Machine-learning estimates, not calculations

{"compound": "bixbyite In2O3", "space_group": "Ia-3", "system": "fluorine replacing an oxygen atom beside a beryllium atom occupying an indium site", "method": "estimated HSE06", "binding energy (positive if they attract) (between neutral defects) [eV]": 2.36}
{"compound": "α-quartz SiO2", "system": "one Ga atom in place of a host Si atom as a nearest neighbour of the Sn-on-Si substitution", "method": "ML-predicted HSE06", "defect-pair binding energy for Ga_Si(-1) + Sn_Si(0) → Ga_Si–Sn_Si(-1) [eV]": -0.05}
{"compound": "beta-Si3N4", "space_group": "P63/m", "system": "complex of an In atom occupying a Si site and Na on the Si site", "method": "ML-HSE06", "binding energy (positive if they attract) (In_Si(-1) + Na_Si(-3) → In_Si–Na_Si(-4)) [eV]": -1.57}
{"compound": "theta-Al2O3", "space_group": "C2/m", "system": "Zr on the Al sublattice in the first coordination shell of interstitial Cr", "method": "ML-predicted HSE06", "charge-conserving binding energy for Zr_Al(+1) + Cr_i(0) → Zr_Al–Cr_i(+1) [eV]": 0.81}
{"compound": "hafnon (HfSiO4)", "system": "carbon substitutional on oxygen complexed with a vanadium interstitial defect", "method": "surrogate HSE", "binding energy of the complex for (C(O)-vanadium(i))^- from C(O)^2- + vanadium(i)^+ (energy released on pairing) [eV]": 2.42}
{"compound": "4H-SiC", "space_group": "P63mc", "system": "extra Mn atom between lattice sites immediately neighbouring an extra K atom between lattice sites", "method": "ML-HSE06", "binding energy of the 0 complex [eV]": 0.89}
{"compound": "bulk 2H-MoS2", "system": "nearest-neighbor pair of Nb replacing a Mo atom and substitutional F on the S sublattice", "method": "ML-estimated HSE06", "energy gain upon F_S(0) + Nb_Mo(-1) → F_S–Nb_Mo(-1) [eV]": 0.27}
{"compound": "monoclinic HfO2", "system": "vacancy left by a missing O atom and a single Li interstitial on neighbouring sites", "method": "surrogate HSE06", "binding energy (positive if they attract) (v_O(-1) + Li_i(+1) → v_O–Li_i(0)) [eV]": 1.24}
{"compound": "cubic Y2O3", "system": "complex of substitutional Mg on the Y sublattice and S replacing an O atom", "method": "ML-estimated HSE06", "binding energy for Mg_Y(-1) + S_O(+2) → Mg_Y–S_O(+1) [eV]": 1.71}
{"compound": "anatase TiO2", "space_group": "I41/amd", "system": "complex of an interstitial Na atom and the Mg-on-Ti substitution at nearest-neighbour separation", "method": "ML-HSE06", "binding energy when E_F lies at mid-gap [eV]": 0.36}
{"compound": "diamond-cubic Ge", "space_group": "Fd-3m", "system": "N on Ge's site next to interstitial vanadium (V, which isn't a vacancy)", "method": "estimated HSE06", "E_bind (N_Ge^0 + vanadium_i^+1 → (N_Ge–vanadium_i)^+1, positive = bound) [eV]": 1.72}
{"compound": "hexagonal La2O3", "system": "1NN complex of one Li atom in place of a host La atom with interstitial Cl", "method": "ML-estimated HSE06", "pair binding energy (Li_La(-2) + Cl_i(0) → Li_La–Cl_i(-2)) [eV]": 0.82}
{"compound": "rhombohedral LaAlO3", "space_group": "R-3c", "system": "Si at a site normally held by Al next to one Ni atom in an interstitial position", "method": "estimated HSE06", "charge-conserving binding energy for Si_Al(+1) + Ni_i(+1) → Si_Al–Ni_i(+2) [eV]": -0.02}
{"compound": "zinc-blende SiGe", "system": "In_Si substitution paired with a F interstitial, an ordered alloy", "method": "ML-HSE06", "binding energy for In_Si(-1) + F_i(-1) → In_Si–F_i(-2) [eV]": -0.22}
{"compound": "silicon", "system": "substitutional S on the Si site and a single Li interstitial side by side", "method": "ML-HSE06", "stabilization energy of the pair in S_Si(0) + Li_i(+1) → S_Si–Li_i(+1) [eV]": 0.69}
{"compound": "hexagonal GeO2", "system": "nearest-neighbor pair of a Cl interstitial and substitutional Be on the Ge sublattice", "method": "surrogate HSE06", "pair binding energy for a Fermi level at the host's own trapped hole's level [eV]": 1.26}
{"compound": "wurtzite AlN", "space_group": "P63mc", "system": "Cd substituting for Al next to a W_Al substitution", "method": "ML-predicted HSE06", "binding energy, neutral complex from neutral partners [eV]": 3.67}
{"compound": "bulk 2H-WS2", "system": "Nb_W-P_S pair", "method": "estimated HSE06", "pair binding energy (Nb_W(-1) + P_S(0) → Nb_W–P_S(-1)) [eV]": -0.1}
{"compound": "zinc-blende ZnS", "system": "Ag on Zn's site next to Cu on Zn's site", "method": "surrogate HSE06", "equilibrium binding energy at the valence band's top [eV]": 0.25}
{"compound": "h-BN", "system": "Al_B substitution paired with Ba on the B site", "method": "ML-HSE06", "binding energy (positive if they attract) (Fermi level at the valence band's top) [eV]": 1.15}
{"compound": "Si2N2O", "space_group": "Cmc21", "system": "Mg_Si-S_N pair", "method": "ML-HSE06", "energy gain upon Mg_Si(-2) + S_N(-1) → Mg_Si–S_N(-3) [eV]": -0.5}
{"compound": "Hf0.5Zr0.5O2 in hafnia's polar orthorhombic form, with Hf and Zr in alternate (001) planes", "system": "nearest-neighbour configuration of the Sb-on-Hf substitution and C at a site normally held by Hf", "method": "surrogate HSE06", "binding energy (positive if they attract) (C_Hf(-4) + Sb_Hf(-1) → C_Hf–Sb_Hf(-5)) [eV]": 0.47}
{"compound": "zinc-blende GaAs", "space_group": "F-43m", "system": "nearest-neighbour pair of the Nb-on-Ga substitution and the N_As substitutional defect", "method": "surrogate HSE06", "binding energy (positive if they attract) (N_As(0) + Nb_Ga(0) → N_As–Nb_Ga(0)) [eV]": 0.5}
{"compound": "alpha-SnO", "space_group": "P4/nmm", "system": "Ag_Sn-Ta_Sn complex", "method": "ML-predicted HSE06", "defect-pair binding energy for Ag_Sn(-1) + Ta_Sn(+1) → Ag_Sn–Ta_Sn(0) [eV]": 0.35}
{"compound": "zinc-blende ZnSe", "system": "Mn on Zn's site next to Te on Se's site", "method": "ML-estimated HSE06", "association energy for Mn_Zn(+1) + Te_Se(0) → Mn_Zn–Te_Se(+1) [eV]": 0.33}
{"compound": "monoclinic ZrO2", "space_group": "P21/c", "system": "one Sn atom in place of a host Zr atom adjacent to substitutional C on the O site", "method": "ML-predicted HSE06", "binding energy with pair and constituents neutral [eV]": 0.95}
{"compound": "rutile SnO2", "system": "Mo in place of one Sn atom next to Si in place of one Sn atom", "method": "surrogate HSE06", "energy released by the reaction Mo_Sn(+1) + Si_Sn(0) → Mo_Sn–Si_Sn(+1) [eV]": 0.23}
{"compound": "InGaZnO4", "space_group": "P2/m", "system": "Zr on In's site next to interstitial O, an ordered alloy", "method": "ML-estimated HSE06", "binding energy for Zr_In(+1) + O_i(-2) → Zr_In–O_i(-1) [eV]": 1.18}
{"compound": "CaF2", "space_group": "Fm-3m", "system": "interstitial Cr atom in the first coordination shell of the H_i defect", "method": "ML-predicted HSE06", "binding energy for Cr_i(+3) + H_i(+1) → Cr_i–H_i(+4) [eV]": -1.2}
{"compound": "zinc-blende GaP", "system": "oxygen in place of one phosphorus atom beside magnesium substituting for gallium", "method": "estimated HSE06", "binding energy when E_F lies at the conduction band's bottom [eV]": 0.51}
{"compound": "wurtzite BeO", "space_group": "P63mc", "system": "complex of Mg substituting for Be and a H_i interstitial", "method": "ML-HSE06", "binding energy (positive if they attract) (Mg_Be(0) + H_i(+1) → Mg_Be–H_i(+1)) [eV]": 0.21}
{"compound": "zircon (ZrSiO4)", "system": "Zr_Si substitution next to an extra, interstitial Fe atom", "method": "ML-HSE06", "energy gain upon Zr_Si(-1) + Fe_i(0) → Zr_Si–Fe_i(-1) [eV]": 0.77}